crystal  space group  system  functional  remark  result
Ca2Sc2O5  P21/m  -  ML-DFT-r2SCAN  -  formation enthalpy -3.53 eV/atom
C6H4P2S4  P21/c  -  ML-DFT-HSE06  -  estimated bandgap 3.38 eV
SrMo(PO4)2  P-1  Sr migration by the vacancy mechanism, charge: 2, path: the easiest  ML-HSE06 on a learned potential's paths  -  Em 1.89 eV
NiIrI6  C2  -  ML-r2SCAN+rVV10  -  formation enthalpy -0.19 eV/atom
amorphous SiCO (atomic ratio Si:C:O = 18:47:35, 2.223 g/cm3)  -  -  ML-r2SCAN+rVV10  a learned potential made the glass  formation energy E_f -0.88 eV/atom
Ba2InAlO5(0001) slab  P63/mmc  -  ML-DFT-r2SCAN  -  VBM depth below vacuum 4.52 eV
Al0.375Ga0.625As0.375P0.625/Ge interface (substrate: GaAs(001))  -  -  ML-HSE06+SOC  this method failed a lab check  ΔEv (Al0.375Ga0.625As0.375P0.625 relative to Ge) -1.00 eV
amorphous CoNbP (atomic ratio Co:Nb:P = 87:6:7)  -  -  ML-DFT-r2SCAN  a learned potential made the glass  formation energy E_f 0.02 eV/atom
MgBO2F  P21/c  -  ML-DFT-r2SCAN  without LO-TO splitting  highest Γ-point phonon frequency 1458 cm^-1
K2Zr4Ti2GeO15  P-1  temperature: 300  ML-DFT-r2SCAN  -  isotopically pure average lattice thermal conductivity at 300 K (r2SCAN, BTE) 2.39 W/mK
CaBi2ZrO6  R3  neutral O vacancy (V(O)), under oxygen-rich conditions  ML-DFT-r2SCAN  -  formation enthalpy 4.15 eV
GaN(10-10)/PdTe2 interface  -  -  ML-r2SCAN with HSE06 band edges  this method failed a lab check  n-type barrier height 1.23 eV